Estimates, from a fitted model

For each compound: ML-estimated direct gap [eV]; ML-estimated static permittivity; ML-estimated shear modulus μ [gigapascals]; ML-estimated fundamental gap [eV]
rhombohedral AgIn0.9Ge0.1O2 (R-3m, No. 166) 2.73, 12.8, 34.7, 3.0
cadmium mercury telluride Cd0.55Hg0.45Te 0.51, 14.7, 14.5, 0.45
molybdenum rhenium selenide MoRe0.02Se1.98 1.43, 13.8, 33.3, 1.4
Ru0.9Ag0.1O 0.26, 19.8, 69, 0.25
barium chromium copper selenide BaCrCuSe3 1.18, 15.1, 27.1, 0.9
NaAg3GeS4 2.27, 9.0, 13.0, 2.1
aluminum chromium silver sulfide AlCrAg2S4 1.92, 12.7, 24.7, 1.6
AgIn0.97Hf0.03O2 2.99, 9.4, 34.6, 2.7
Al2Se4Sr3 (C2/c) 2.53, 11.5, 25.3, 2.2
Tl6SI3.95Br0.05 2.05, 21.6, 6.4, 2.0
Ge0.93Sn0.07 0.61, 17.3, 45.3, 0.54
ReNCl 1.74, 11.0, 41.6, 1.5
strontium calcium zirconium nitride Sr4CaZr2N6 2.21, 25.7, 53, 1.9
Ga1.49Sb0.51Te0.15 0.81, 24.5, 24.8, 0.67
Ca2Zr4SeN6 2.18, 28.2, 88, 2.2
strontium indium selenide SrIn2Se4 2.66, 11.4, 17.8, 2.4